(0001) Sc6C5As2 surface (R-3m, no. 166); ML-r2SCAN+rVV10; surface formation energy: 0.57 J/m²
(01-12) Ti8PdAs4Te8 surface (R-3m, no. 166); ML-r²SCAN; surface formation energy: 0.50 J/m²